crystal & symmetry & functional & result \\
\hline
Ba₄Ta₂WO₁₂ & R3m, no. 160 & ML-r2SCAN meta-GGA & maximum longitudinal phonon frequency at the Gamma point 883 cm⁻¹ \\
Ni₃IrPt₃Au₂ & P2/c, no. 13 & ML-r2SCAN meta-GGA & bulk resistivity × electron mean free path 11 ×10⁻¹⁶ Ω m² \\
Rb₂UPuS₄ & P2/m, no. 10 & ML-r²SCAN+rVV10 & DOS at E_F 0.30 per eV per atom \\
V2IrN & P63/mmc & ML-r2SCAN meta-GGA & energy of the lowest-lying plasmon 12 eV \\